Machine-learning estimates for known or invented materials (not calculations)

When tetragonal ScPd2Ag (P4/mmm, No. 123) is calculated with ML-r2SCAN meta-GGA, the reflectance at the dip is 54 %.